- monoclinic CsTeSe3 [#14], oxygen replacing selenium: ML-r2SCAN+rVV10 with HSE06 band edges (remark: further charges may be stable) ε(0/−) − E_v 0.81 eV
- Ca8GeN4 [F-43m]: ML-r2SCAN meta-GGA predicted bandgap 0.16 eV
- monoclinic BeCr3(AsO3)4 [#6]: ML-HSE06 hybrid DFT predicted bandgap 3.36 eV
- monoclinic Sr5PbSe6 [#12]: ML-r2SCAN+rVV10 electron effective mass 0.43 mₑ
- monoclinic Ag2P3 [#12], arsenic replacing phosphorus: ML-r2SCAN with HSE06 band edges (remark: further charges may be stable) ε(0/−) − E_v 1.10 eV
- non-crystalline Fe0.52Ta0.14Ge0.06Si0.28: ML-r2SCAN meta-GGA (remark: a learned potential made the glass; the modulus is about 15% above a fully relaxed glass's) modulus of elasticity in tension 163 GPa
- tetragonal Mg5SeS4 [#139]: ML-G0W0 with spin-orbit coupling predicted bandgap 4.38 eV
- triclinic Sb8Se9O3 [#2], (012) surface, from the bulk band edges: ML-r2SCAN+rVV10 E_vac − E_VBM 5.52 eV
- BaLa2ZnS5 [I4/mcm], Sm on Ba's site, in the growth that favours it most: ML-r2SCAN with HSE06 band edges (remark: further charges may be stable) midgap formation energy 0.72 eV
- amorphous P77Tl23 oxide: ML-r2SCAN+rVV10 (remark: a learned potential made the glass) energy of formation ΔE_f -2.11 eV/atom
- LaGaO3/PbSnO3 on LaScO3(001): an ML model of a dielectric-dependent hybrid + spin-orbit coupling (remark: this method failed a lab check) conduction band discontinuity ΔE_c (positive if higher in PbSnO3) -1.66 eV
- silicon hafnium oxynitride glass (Hf/(Si+Hf) = 0.11, N/(N+O) = 0.47): ML-r2SCAN+rVV10 (remark: a learned potential made the glass) modulus of elasticity in tension 151 GPa
- amorphous Al0.7La0.3O0.91N0.39/monolayer MoS2 heterojunction: ML-r2SCAN with hybrid band edges (remark: a learned potential made the glass; this method failed a lab check) conduction band discontinuity ΔE_c (positive if higher in Al0.7La0.3O0.91N0.39) 2.63 eV
- orthorhombic LaNiAuGa5 [#44]: ML-r2SCAN meta-GGA bare plasma frequency ω_pl 4.66 eV
- rhombohedral Cs2HfTe3O12 [#166], (11-20) surface: ML-r2SCAN meta-GGA meta-GGA (r2SCAN) adsorption energy for *S -0.14 eV
- monoclinic Ca2AgSbSe4 [#10]: ML-r2SCAN+rVV10 G-modulus 27.8 GPa